Calculated results with some random noise added

approximate HSE06 predicts that La on Hf's site next to interstitial H in HfO2 [Pca21] has a binding energy E_b (Fermi level at the conduction band minimum, > 0 is attractive) of 0.25 eV.